Estimated by a model fitted to DFT

surrogate r2SCAN+rVV10 gives P42/mnm IrO2(101) on an I4/mmm Bi2O2Se(112) substrate (remark: this method failed a lab check: work of separation) an ideal work of separation of 0.84 J m-2. surrogate r2SCAN+rVV10 gives Pm-3m CsBr(100) on a F-43m GaSb(100) substrate an ideal work of separation of 0.63 J m-2. surrogate r2SCAN+rVV10 gives P4/mmm BaNb4O6(001) on a Pm-3m BaZrO3(100) substrate (remark: this method failed a lab check: work of separation) an ideal work of separation of 2.65 J m-2. surrogate r2SCAN+rVV10 predicts that Fm-3m CdF2(110) on an I41/a BaWO4(001) substrate has an ideal work of separation of 0.79 J m-2. surrogate r2SCAN+rVV10 gives P63/mmc Mg(0001) on Pm-3m TbHg(111) an ideal work of separation of 1.57 J m-2. surrogate r2SCAN+rVV10 gives Immm Sr2PdO3(001) on a P-1 HfZrO4(110) [baddeleyite (110)] substrate an ideal work of separation of 1.24 J m-2. surrogate r2SCAN+rVV10 gives I41/a CaMoO4(001) on a P42/nmc ZrO2(001) substrate an ideal work of separation of 1.68 J m-2. surrogate r2SCAN+rVV10 predicts that Fd-3m LaRh2(100) on Pnma TiSi(001) has an ideal work of separation of 3.41 J m-2. surrogate r2SCAN+rVV10 gives R-3m B13C2(0001) on an I41/amd Sn(100) substrate an ideal work of separation of 1.84 J m-2. surrogate r2SCAN+rVV10 predicts that CuPd(110) deposited on C49-structured TiSi2(010) (remark: this method has passed no lab check, and failed one on pairs that react) has an ideal work of separation of 3.7 J m-2. surrogate r2SCAN+rVV10 gives P-3m1 Sc2C(01-11) on a P63/mmc Zr(0001) substrate an ideal work of separation of 2.67 J m-2. surrogate r2SCAN+rVV10 gives I-42d MgSiAs2(101) on an I-4 ZnAl2Te4(100) substrate an ideal work of separation of 0.65 J m-2. surrogate r2SCAN+rVV10 predicts that P-43m Cu3NbSe4(100) on a Cmc21 Ca3Ti2O7(100) substrate has an ideal work of separation of 0.99 J m-2. surrogate r2SCAN+rVV10 gives P63/mmc Be(10-10) on a Pbam Bi2Al4O9(100) substrate (remark: this method failed a lab check: work of separation) an ideal work of separation of 0.94 J m-2. surrogate r2SCAN+rVV10 gives I-4 Zr3Te(110) on a P63/mmc Co(0001) substrate an ideal work of separation of 4.1 J m-2. surrogate r2SCAN+rVV10 gives P63/mmc Pt2B(10-10) on a Pnnm PtGe2(010) substrate an ideal work of separation of 2.33 J m-2.